Surrogate-model predictions

Formula & Space group & Case & Theory & Result \\
\hline
SiC & P63mc & Ta_int, q = +5, 4H & estimated HSE06 & energy barrier for diffusion (excluding formation) 2.24 eV \\
HfO2 & - & Y_i with charge +1, monoclinic & ML-estimated r2SCAN & activation energy for migration 2.32 eV \\